Surrogate-model predictions

| Compound | Method | Remark | Ideal work of separation (W_sep) [J m⁻²] |
|---|---|---|---|
| Si-terminated V₃Si (111)–La (001) interface | ML-estimated r²SCAN+rVV10 | this method has passed no lab check, and failed one on pairs that react | 2.79 |